Approximate values: calculated results with some random noise added.

At the approximate r²SCAN level, the lowest energy found relative to the nearest pair (charge +2, 4.42 Å apart) for oxygen-site fluorine complexed with oxygen-site fluorine (F_O–F_O) in GaInO4Zn (P2/m, atomically ordered alloy) is about -0.04 eV.
For Sb in a void of the film (site 3, with 4 Ti, 1 Ge and 3 Si as neighbours) at a contact of amorphous Ti0.62(Si,Ge)0.38 on Si0.5Ge0.5, sample 4, the shift of the electron barrier expected from approximate r²SCAN (VASP, relaxed) is about 0.21 eV.
Applied to NbV on amorphous Al2O3 (remark: a learned potential made the glass), approximate r²SCAN gives the unrelaxed work of separation as 2.86 J/m².
Result for the Hf(10-10) (P63/mmc)/SrZn2P2(10-11) (P-3m1) interface (remark: this method failed a lab check: a barrier's change between two metals on one substrate), approximate r²SCAN+rVV10 with HSE06 band edges level, electron barrier: -0.1 eV.
